Machine-learning estimates for materials that may not exist (not first-principles results):

ML-r2SCAN run on gold rhodium sulfide (AuRhS4) in C2/m, No. 12 finished: formation energy from the elements = -0.29 eV atom⁻¹
an ML model of the study of adsorption in HSE06 (starting from r2SCAN's structures) run on (10-10) Ga5O6N surface in P6_3mc, No. 186 finished: DFT-HSE06 adsorption energy of atomic fluorine = 0.76 eV
ML-HSE06 run on Ca2NbGa3I6O24 in P1, No. 1 finished: predicted band gap = 4.51 eV
ML-r2SCAN+rVV10 run on amorphous Ta2O5-doped SiO2 (9.9 mol% Ta2O5) (remark: a learned potential made the glass) finished: Young's modulus E = 66 GPa
ML-r2SCAN+rVV10 run on 1L WS2/Ta(111) finished: rigid work of separation = 1.60 J/m2
ML-DD-RSH-CAM run on magnesium zirconium oxide (Mg2ZrO4) in Imma, No. 74, Ga_Mg center (remark: further charges may be stable) finished: (0/-) defect level above the top of the valence band = 6.72 eV
ML-r2SCAN run on Al7ZnCuIr2 in Pa-3, (100) surface finished: work function = 4.28 eV
ML-r2SCAN+rVV10 run on amorphous Sb24Si13Te53Se10 (remark: a learned potential made the glass) finished: formation energy per atom = -0.03 eV atom⁻¹
an ML model of a dielectric-dependent hybrid+SOC run on BiSc0.25Al0.75O3/Pb0.5Sr0.5TiO3 interface grown on LaAlO3(001) (remark: this method failed a lab check) finished: conduction band discontinuity ΔE_c (positive if higher in Sr0.5Pb0.5TiO3) = -0.53 eV
ML-r2SCAN with HSE06 band edges run on chalcopyrite-type CuPN2, Mg_Cu center (remark: further charges may be stable) finished: (+/0) defect level above the top of the valence band = 3.30 eV
ML-HSE06 run on a-Se70As24Sb6 (remark: a learned potential made the glass) finished: predicted bandgap energy with band tails omitted = 2.01 eV
ML-r2SCAN+rVV10 run on Sb2As in P6_3/mmc, No. 194 finished: B_0 = 43.8 GPa